ML-r²SCAN+rVV10 with HSE06 band edges gives PrOI(001) on Ca2SnO4(010) (remark: 4f levels left out) a VBO (PrOI − Ca2SnO4) of -0.37 eV.
ML-r²SCAN+rVV10 with HSE06 band edges gives C2/m As2Te3(201) on I-4 Cu2ZnGeTe4(001) a VBO (As2Te3 − Cu2ZnGeTe4) of -0.31 eV.
ML-r²SCAN+rVV10 with HSE06 band edges gives MnO2(101) on MgPdF6(0001) a VBO (MnO2 − MgPdF6) of 1.86 eV.
ML-r²SCAN+rVV10 with HSE06 band edges gives Fm-3m Cs2SnCl6(111) on Pm-3m KMgF3(110) a VBO (Cs2SnCl6 − KMgF3) of 2.22 eV.
ML-r²SCAN+rVV10 with HSE06 band edges predicts that C2221 Y3TaO7(100) on Fd-3m C(100), fit 4 has a VBO (Y3TaO7 − C) of -1.36 eV.
ML-r²SCAN+rVV10 with HSE06 band edges gives Cs2TeCl6(110) on CoCr2O4(110) a VBO (Cs2TeCl6 − CoCr2O4) of -1.04 eV.
ML-r²SCAN+rVV10 with HSE06 band edges predicts that R-3m CuAlO2(11-20) on Fd-3m Si(100) has a VBO (CuAlO2 − Si) of -1.56 eV.
ML-r²SCAN+rVV10 with HSE06 band edges gives F-43m BeTe(110) on Pmn21 Cu2ZnSiS4(110), fit 2 a VBO (BeTe − Cu2ZnSiS4) of 0.35 eV.
ML-r²SCAN+rVV10 with HSE06 band edges gives Sn2S3(001) on RbNdO2(0001) (remark: 4f levels left out) a VBO (Sn2S3 − RbNdO2) of -0.28 eV.
ML-r²SCAN+rVV10 with HSE06 band edges predicts that hexagonal GaN(10-10) on CaPtO3(011) has a VBO (GaN − CaPtO3) of 0.20 eV.
ML-r²SCAN+rVV10 with HSE06 band edges predicts that CsPbF3(100) on Bi2Te3(0001) has a VBO (CsPbF3 − Bi2Te3) of 0.50 eV.
ML-r²SCAN+rVV10 with HSE06 band edges predicts that AlP(100) on AgCl(100) has a VBO (AlP − AgCl) of 1.06 eV.